Calculated results with some random noise added

Within approximate HSE06, the Mg_Si-Li_i complex in alpha-quartz SiO2 in P3221 (remark: the host may rearrange around Mg_Si–Li_i(+2)) is found to have a thermodynamic charge transition level (+2/+1) from the valence band of 0.43 eV. F on S's site next to a vacancy of Mo in 2H-MoS2 in P63/mmc was studied in approximate HSE06 (remark: F_S–v_Mo(-3) may not be converged; at or just beyond a band edge in HSE06), where its -2/-3 level, VBM-referenced equals 1.06 eV. Within approximate HSE06, La on Zr's site next to N on O's site in zircon-type ZrSiO4 is found to have a ε(0/-1) above the valence band maximum of 2.1 eV. Within approximate HSE06, As on Si's site next to Zn on Si's site in silicon is found to have a thermodynamic charge transition level (0/-1) from the valence band of 0.4 eV. Silicon at a gallium site next to a N_i interstitial in hexagonal GaN was studied in approximate HSE06, where its ε(+2/+1) − E_V equals 0.79 eV. Within approximate HSE06, S vacancy in tungstenite (WS2) in P63/mmc is found to have a transition level for 0/-1 relative to the VBM of 1.04 eV. A Ca_Ga substitution paired with an oxygen vacancy in beta-Ga2O3 in C2/m was studied in approximate HSE06, where its +1/-1 ionization level above the VBM equals 3.35 eV. Within approximate HSE06, a single H interstitial with the Sn monovacancy as its nearest neighbour in rutile SnO2 (remark: v_Sn–H_i can rearrange into a lower defect) is found to have a thermodynamic -2/-3 level above the valence band of 1.58 eV.